Read every value below as a machine-learned estimate of what the stated method would give, not as a calculation or measurement. Some random noise has been added.

For the pairwise binding energy for a single Au interstitial next to an extra N atom between lattice sites in silicon (remark: all defects neutral), the ML-HSE06 value is 1.44 eV.
If ML-HSE06 is used for As substituting for Si and one Cl atom in an interstitial position side by side in Si, the resulting neutral-pair binding energy is about 0.96 eV.
The ML-HSE06 value of the neutral complex binding energy for Fe at an interstitial site next to a single Co interstitial in La2O3 (P-3m1) is about 1.1 eV.
In the ML-r2SCAN description of one Ni atom in an interstitial position sitting between the TiGe2 film and the SiGe(001) surface (remark: an idealized interface), the segregation energy (best interface site versus semiconductor bulk, negative values favour pile-up) is about -1.17 eV.
Applied to the Pd interstitial located at the Si(110)/HfRh3 boundary (remark: an idealized interface), ML-r2SCAN gives the minimum segregation energy (interface minus semiconductor interior, at the most favourable site) as about -1.8 eV.
The ML-HSE06 value of the neutral complex binding energy for the nearest-neighbour pair of the Sb-on-S substitution and Ga on the Zn sublattice in zinc-blende ZnS is 3.20 eV.
Result for N at an interstitial site located at the Ge(110)/Be (hcp) boundary (remark: an idealized interface), ML-r2SCAN level, dopant segregation energy (best interface site relative to the semiconductor interior, negative if the interface is preferred): -3.68 eV.
The predicted interfacial dopant segregation energy for the As_Si substitutional defect sitting between the Lu film and the Si(110) surface (remark: an idealized interface), using ML-r2SCAN, is -1.72 eV.
The ML-r2SCAN segregation energy for an extra S atom between lattice sites at the buried interface of Sc5Si3 (Mn5Si3 type)-covered Ge(001) (remark: an idealized interface) is -4.0 eV.
Q: What is the ML-HSE06 trap binding energy (last interstitial only, all species neutral, positive if trapped) for the complex formed when an extra Zr atom between lattice sites joins a vacant site bordered by one Ga in substitutional positions in silicon? A: about 3.0 eV.
System: the C_N substitutional defect directly beside the Al interstitial in bulk hexagonal BN (remark: all defects neutral); functional: ML-HSE06; defect-pair binding energy: about 4.94 eV.
In the case of the PtGe2 (CaCl2 type)/Si(110) heterointerface hosting In on the Si sublattice (remark: an idealized interface), the interfacial segregation energy from ML-r2SCAN is about -1.94 eV.
In this work, the relaxed separation energy per unit area for the Ag(111)/Al-ended 211 MAX-type Ti2AlC(0001) stack with 9.3 C atoms per square nanometre between the layers (remark: not checked against measurements) at the ML-r2SCAN level is 0.6 J/m2.
Density functional theory with ML-r2SCAN puts the dopant segregation energy (best interface site relative to the semiconductor interior, negative if the interface is preferred) for a single Au interstitial at the Si(110) face beneath a layer of Er3Si5 (remark: an idealized interface) at -3.30 eV.
The relaxed work of separation (cost per unit area of detaching the film, with the impurity on the more favourable face) obtained with ML-r2SCAN+rVV10 for a film of Sb(0001) on KCl(001) (rock salt structure) with S impurities at 5.1e14 cm⁻² at the interface (remark: this method failed a lab check: a work of adhesion's change between two substrates) is about 0.2 J/m2.
When the first-neighbour pair formed by substitutional Be on the Ga site and substitutional Li on the Ga site in zinc-blende GaSb is treated with ML-HSE06, the pairing energy (isolated neutral defects minus neutral pair, positive if bound) is about 0.5 eV.
